Rough figures, taken from calculations and perturbed at random

The Ti–Mg complex (Ti_Zr–Mg_Zr) in monoclinic zirconia was studied in approximate HSE06, where its (2-/0) level relative to the valence band maximum equals 0.99 eV.

Within approximate HSE06, N on O's site next to a vacancy of O in rhombohedral LaAlO3 [R-3c] is found to have a (0/1+) level relative to the valence band maximum of 3.99 eV.

The Si–N complex (Si_C–N_C) in 4H-silicon carbide was studied in approximate HSE06 (remark: at or just beyond a band edge in HSE06), where its (1+/2+) level relative to the valence band maximum equals -0.4 eV.

Within approximate HSE06, the N–Sn complex (N_i–Sn_Hf) in monoclinic hafnium oxide is found to have a (3-/1-) level relative to the valence band maximum of 3.89 eV.

Within approximate HSE06, the Y–N complex (Y_Hf–N_O) in ordered Hf0.5Zr0.5O2 [Pc, #7] (chemically ordered alloy) (remark: the host may rearrange around N_O–Y_Hf(+6); N_O–Y_Hf(+6) may not be converged; the host may rearrange around N_O–Y_Hf(+4); N_O–Y_Hf(+4) may not be converged) is found to have a (4+/6+) level relative to the valence band maximum of 0.56 eV.

Within approximate HSE06, the vacancy–P complex (V_O–P_Si) in zirconium silicate [I41/amd, #141] is found to have a (1+/3+) level relative to the valence band maximum of 2.14 eV.

Within approximate HSE06, the vacancy–Mg complex (V_P–Mg_In) in indium phosphide is found to have a (0/2+) level relative to the valence band maximum of 0.32 eV.

The H–Si complex (H_i–Si_Ga) in gallium nitride was studied in approximate HSE06, where its (0/2+) level relative to the valence band maximum equals 2.9 eV.

A vacancy of Al next to a vacancy of O in θ-Al2O3 [C2/m] was studied in approximate HSE06, where its (1-/0) level relative to the valence band maximum equals 1.72 eV.

Li substituting for Mg in magnesium oxide was studied in approximate HSE06, where its (1-/0) level relative to the valence band maximum equals 0.83 eV.

The Si–O complex (Si_Al–O_As) in aluminum arsenide was studied in approximate HSE06, where its (0/1+) level relative to the valence band maximum equals 0.9 eV.

Ge on Si's site next to Mg on Si's site in α-quartz SiO2 [P3221] was studied in approximate HSE06 (remark: the host may rearrange around Ge_Si–Mg_Si(+1)), where its (0/1+) level relative to the valence band maximum equals 1.47 eV.

Within approximate HSE06, Mg substituting for Si in β-silicon nitride is found to have a (1-/0) level relative to the valence band maximum of 0.45 eV.

Within approximate HSE06, a C vacancy in carbon [Fd-3m, #227] is found to have a (2-/1-) level relative to the valence band maximum of 4.67 eV.

Within approximate HSE06, Cl on S's site in zinc-blende ZnS [F-43m] (remark: the host may rearrange around Cl_S(-1); at or just beyond a band edge in HSE06) is found to have a (1-/1+) level relative to the valence band maximum of 3.48 eV.

The vacancy–Si complex (V_P–Si_Ga) in gallium phosphide was studied in approximate HSE06 (remark: Si_Ga–v_P can rearrange into a lower defect), where its (0/2+) level relative to the valence band maximum equals 0.55 eV.

The Si–Al complex (Si_Hf–Al_Si) in zircon-type hafnium silicate was studied in approximate HSE06 (remark: Al_Si–Si_Hf can rearrange into a lower defect), where its (1-/0) level relative to the valence band maximum equals 0.89 eV.

Within approximate HSE06, the N–Mg complex (N_O–Mg_Ga) in β-gallium oxide [C2/m, #12] (remark: Mg_Ga–N_O(+1) is lower with its parts further apart; Mg_Ga–N_O(+1) has rearranged away from the named sites; the host may rearrange around Mg_Ga–N_O(+1)) is found to have a (1+/3+) level relative to the valence band maximum of 1.7 eV.

Within approximate HSE06, the vacancy–Zr complex (V_Al–Zr_Al) in aluminum nitride is found to have a (1+/2+) level relative to the valence band maximum of -0.27 eV.